Surrogate-model predictions

According to ML-estimated r²SCAN+rVV10, a LaTe(100) (Fm-3m)/LaAsTe(101) (Pnma) stack (remark: this method failed a lab check: work of separation) has a work of separation per unit area of 0.89 J m-2.

According to ML-estimated r²SCAN+rVV10, Pmmn RuB2(100) on P63/mmc Re(0001) has a work of separation per unit area of 4.95 J m-2.

According to ML-estimated r²SCAN+rVV10, an Ir3Ge7(100) (Im-3m)/Ti3InN(110) (Pm-3m) stack has a work of separation per unit area of 4.17 J m-2.

At the ML-estimated r²SCAN+rVV10 level, a Ti5Si4(001) (P4_12_12)/TiIr3(111) (Pm-3m) stack shows a work of separation per unit area of 4.38 J m-2.

According to ML-estimated r²SCAN+rVV10, a W2B(211) (I4/mcm)/Pd3Sn(100) (Pm-3m) stack has a work of separation per unit area of 4.33 J m-2.

According to ML-estimated r²SCAN+rVV10, an YSb(100) (Fm-3m)/Co2MnAl(100) (Fm-3m) stack has a work of separation per unit area of 2.25 J m-2.

At the ML-estimated r²SCAN+rVV10 level, a PtCoO2(01-12) (R-3m)/W2C(101) (Pbcn) stack shows a work of separation per unit area of 3.27 J m-2.

According to ML-estimated r²SCAN+rVV10, TiAl-terminated Ti3AlC(001) covered by Ba(110) (remark: this method has passed no lab check, and failed one on pairs that react) has an interface separation energy of 1.39 J m-2.

According to ML-estimated r²SCAN+rVV10, a ScAl3(100) (Pm-3m)/V5Si3(100) (I4/mcm) stack has a work of separation per unit area of 3.57 J m-2.

At the ML-estimated r²SCAN+rVV10 level, a MoTe2(0001) (P6_3/mmc)/Zr2N2S(0001) (P6_3/mmc) stack shows a work of separation per unit area of 0.6 J m-2.

According to ML-estimated r²SCAN+rVV10, Pbcn V2C(111) on R-3m PtCoO2(01-12) has a work of separation per unit area of 3.78 J m-2.

According to ML-estimated r²SCAN+rVV10, P63/mmc WSe2(0001) on Fm-3m Tl2PtCl6(111) has a work of separation per unit area of 0.33 J m-2.

According to ML-estimated r²SCAN+rVV10, a TiAl3(001) (I4/mmm)/TaN(100) (Fm-3m) stack has a work of separation per unit area of 2.79 J m-2.

At the ML-estimated r²SCAN+rVV10 level, a ZnSiN2(100) (Pna2_1)/BiVO4(001) (Pbcn) stack shows a work of separation per unit area of 2.2 J m-2.

According to ML-estimated r²SCAN+rVV10, a VN(100) (Fm-3m)/LaRh(001) (Cmcm) stack has a work of separation per unit area of 1.96 J m-2.

According to ML-estimated r²SCAN+rVV10, a LaAlO3(10-14) (R-3c)/YFeO3(100) (Pnma) stack has a work of separation per unit area of 3.79 J m-2.